a TiN(001)/baddeleyite-structured HfO2(001) stack was studied in ML-r2SCAN+rVV10 (remark: this method failed a lab check), where its interfacial cleavage energy equals 1.40 J/m2.
Within ML-r2SCAN+rVV10, a Re(0001)/NaTaO3(120) stack (remark: this method failed a lab check) is found to have an interfacial cleavage energy of 1.21 J/m2.
Within ML-r2SCAN+rVV10, a Pb(001)/α-cristobalite-structured SiO2(111) stack (remark: this method failed a lab check) is found to have an interfacial cleavage energy of 0.37 J/m2.
a Cu(111)/Pd-terminated PdCoO2(0001) stack was studied in ML-r2SCAN+rVV10 (remark: this method failed a lab check), where its interfacial cleavage energy equals 4.15 J/m2.